Estimates for ideal, clean interfaces

a film of NbP(101) [I4_1md] on Na2PtO2(001) [Immm] was studied in estimated r2SCAN+rVV10 (remark: this method failed a lab check: work of separation), where its work of separation equals 0.85 J/m2.
Within estimated r2SCAN+rVV10, a film of Ti3SiC2(10-12) [P6_3/mmc] on CrO2(100) [P4_2/mnm] is found to have a work of separation of 3.39 J/m2.
a film of V(100) [Im-3m] on MoO2(100) [P4_2/mnm] was studied in estimated r2SCAN+rVV10, where its work of separation equals 3.62 J/m2.
a film of ZrRu(110) [Pm-3m] on GaF3(0001) [R-3c] was studied in estimated r2SCAN+rVV10 (remark: this method failed a lab check: work of separation), where its work of separation equals 2.81 J/m2.
a film of TiSi(110) [Pnma] on Hf2Te(001) [C2/m] was studied in estimated r2SCAN+rVV10, where its work of separation equals 1.45 J/m2.
Within estimated r2SCAN+rVV10, the B-ended ReB2(0001)–Pb(111) interface (remark: this method has passed no lab check, and failed one on pairs that react) is found to have a work of separation of 1.01 J/m2.
Within estimated r2SCAN+rVV10, Pnma LaBO3(011) on Fdd2 PtF4(100) is found to have a work of separation of 1.01 J/m2.
a film of LiZn(110) [Fd-3m] on B6As(01-12) [R-3m] was studied in estimated r2SCAN+rVV10 (remark: this method failed a lab check: work of separation), where its work of separation equals 2.31 J/m2.
a film of MgO(100) [Fm-3m] on NaI(100) [Fm-3m] was studied in estimated r2SCAN+rVV10, where its work of separation equals 0.26 J/m2.
Within estimated r2SCAN+rVV10, P63/mmc Zr(10-11) on P4/nmm PrOI(001) (remark: this method failed a lab check: work of separation) is found to have a work of separation of 0.72 J/m2.
Within estimated r2SCAN+rVV10, a film of Ti2O3(01-12) [R-3c] on CoSi2(110) [Fm-3m] is found to have a work of separation of 1.76 J/m2.
Fm-3m Al(111) on R-3m B13C2(0001) was studied in estimated r2SCAN+rVV10, where its work of separation equals 2.91 J/m2.
Within estimated r2SCAN+rVV10, a film of Sn(100) [I4_1/amd] on Rh(100) [Fm-3m] is found to have a work of separation of 3.58 J/m2.
P-3m1 Pr2O2Se(0001) on Fm-3m BaTe(100) was studied in estimated r2SCAN+rVV10, where its work of separation equals 0.54 J/m2.
a film of Ta2GaC(0001) [P6_3/mmc] on HfSi2(010) [Cmcm] was studied in estimated r2SCAN+rVV10, where its work of separation equals 5.15 J/m2.
Within estimated r2SCAN+rVV10, a film of TiSb2(101) [I4/mcm] on Ni2In3(10-10) [P-3m1] is found to have a work of separation of 2 J/m2.
Within estimated r2SCAN+rVV10, Fe(110) on B-ended ReB2(0001) (rhenium diboride structure) (remark: this method has passed no lab check, and failed one on pairs that react) is found to have a work of separation of 4.79 J/m2.
a film of TiB2(10-12) [P6/mmm] on Ti5Si3(10-10) [P6_3/mcm] was studied in estimated r2SCAN+rVV10, where its work of separation equals 4.13 J/m2.
Within estimated r2SCAN+rVV10, a film of CrB(010) [Cmcm] on SrHCl(001) [P4/nmm] (remark: this method failed a lab check: work of separation) is found to have a work of separation of 0.79 J/m2.
a film of HfN(100) [Fm-3m] on ZrSi2(021) [Cmcm] was studied in estimated r2SCAN+rVV10, where its work of separation equals 2.18 J/m2.
a film of Ga(100) [Cmce] on SiTe2(0001) [P-3m1] was studied in estimated r2SCAN+rVV10, where its work of separation equals 0.59 J/m2.
the LaAlO3(10−14)–Sn(100) interface was studied in estimated r2SCAN+rVV10 (remark: this method failed a lab check: a work of adhesion's change between two substrates), where its work of separation equals 0.74 J/m2.
Within estimated r2SCAN+rVV10, a film of FePt(101) [P4/mmm] on TiH2(101) [I4/mmm] is found to have a work of separation of 2.99 J/m2.
Within estimated r2SCAN+rVV10, a film of TmTl(100) [Pm-3m] on ScNbO4(110) [P2/c] (remark: this method failed a lab check: work of separation) is found to have a work of separation of 2.3 J/m2.